Output of a DFT surrogate for materials that may not exist.

BeGa2Te4 (R-3) | ML-r2SCAN, quasi-harmonic to first order | mean linear thermal expansion at 300 K by r2SCAN 8.8 10⁻⁶/K
HgNpO4 (Immm), interstitial Al | an ML model of the study of a defect (r2SCAN, against HSE06's band edges) (remark: further charges may be stable) | defect's formation energy in mid-gap, under the growth that favours it 2.21 eV
LiBaAgGeS4 (I-4) | ML-r2SCAN+rVV10 | bulk modulus 47.9 GPa
a-Ta0.6Ti0.4O1.97N0.22 on a 4H-SiC substrate | ML-r2SCAN with hybrid band edges (remark: a learned potential made the glass; this method failed a lab check) | electron barrier -0.18 eV
amorphous Al56Cu19Y18P7 oxynitride with 15% N | ML-r2SCAN with HSE06's shift (remark: a learned potential made the glass; this method failed a lab check) | estimated Tauc gap 4.30 eV
ScCu6Si3Rh2 (P42/m) | ML-r²SCAN | formation energy -0.39 eV per atom
Y3Co6Ga2 (Im-3m), (111) surface plane | ML-r²SCAN | surface energy 1.56 J/m²
a-Hf0.58Al0.2Zr0.18La0.04O1.88 | ML-r2SCAN+rVV10 (remark: a learned potential made the glass) | formation energy -3.64 eV/atom
Ca3Ge4S (I4/mcm) | ML-HSE | estimated band gap 0.14 eV
Sr2Y18HfAgRh3S17 (P3m1) | ML-r²SCAN | bulk modulus 84 GPa
Cr dissolved in Pt at 650 K | ML-r²SCAN | free energy of segregation to grain boundaries 0.07 eV
amorphous Ge26Si8Ga6Te60 | ML-r2SCAN+D3 (remark: a learned potential made the glass) | formation energy 0.01 eV/atom